Estimates for ideal, clean interfaces

Fm-3m DyH2(111) on P6/mmm YCu5(10-10) by surrogate r2SCAN+rVV10 -> ideal work of separation 1.98 J/m^2
I4/mmm NbGa3(001) on I4/m Zr5Te4(100) by surrogate r2SCAN+rVV10 -> ideal work of separation 1.19 J/m^2
AuSn4 (010) on top of PtGe2 (010) by surrogate r2SCAN+rVV10 -> ideal work of separation 1.31 J/m^2
P4/nmm AgLaOS(001) on Pm-3m RbCaF3(100) by surrogate r2SCAN+rVV10 -> ideal work of separation 0.65 J/m^2